Estimated by a model fitted to DFT

According to estimated HSE06, the C_B–Ni_B pair in h-BN (space group P63/mmc) (remark: shallow levels aren't counted) has a (+1/0) defect level above the top of the valence band of 0.98 eV.
At the ML-estimated HSE06 level, interstitial Co next to interstitial Co in diamond cubic Si (space group Fd-3m) (remark: shallow levels aren't counted) shows a (+1/0) defect level above the top of the valence band of 0.77 eV.
According to ML-HSE06, F on O's site next to interstitial O in alpha-quartz SiO2 (space group P3221) (remark: shallow levels aren't counted) has a (+1/0) defect level above the top of the valence band of 1.49 eV.
According to surrogate HSE06, N on O's site next to Te on O's site in MgO (space group Fm-3m) has an E_bind (neutral pair from neutral constituents, positive means attraction) of 0.65 eV.